ML estimates for possibly hypothetical materials:

## PbSn2Bi2 (No. 127)
ML-r²SCAN+rVV10 results
ρλ along the worst axis: 17.3 ×10⁻¹⁶ Ω m²

## Ca10La2Ga9Ag3P3 (No. 119)
ML-r2SCAN meta-GGA results
ρλ along the worst axis: 165 ×10⁻¹⁶ Ω m²

## TaNi9Sb2 (No. 123)
ML-r2SCAN meta-GGA results
ρλ along the worst axis: 51 ×10⁻¹⁶ Ω m²

## Sr2Rh4InSc3 (No. 2)
ML-r2SCAN meta-GGA results
ρλ along the worst axis: 34.7 ×10⁻¹⁶ Ω m²

## MgAuZn (No. 74)
ML-r2SCAN meta-GGA results
ρλ along the worst axis: 15.8 ×10⁻¹⁶ Ω m²

## RhAg2Si8 (No. 12)
ML-r2SCAN meta-GGA results
ρλ along the worst axis: 57 ×10⁻¹⁶ Ω m²

## Ca2ThRu2 (I4/mmm)
ML-r2SCAN meta-GGA results
ρλ along the worst axis: 32.7 ×10⁻¹⁶ Ω m²

## InNi8P2 (No. 3)
ML-r2SCAN meta-GGA results
ρλ along the worst axis: 25.9 ×10⁻¹⁶ Ω m²

## CuSn3Sb4 (R3m)
ML-r²SCAN+rVV10 results
ρλ along the worst axis: 82 ×10⁻¹⁶ Ω m²

## SmMn4Ni8 (No. 139)
ML-r2SCAN meta-GGA results
ρλ along the worst axis: 21.3 ×10⁻¹⁶ Ω m²

## K3PdHg2 (No. 71)
ML-r2SCAN meta-GGA results
ρλ along the worst axis: 74 ×10⁻¹⁶ Ω m²

## RhPtNi2 (No. 12)
ML-r2SCAN meta-GGA results
ρλ along the worst axis: 8.9 ×10⁻¹⁶ Ω m²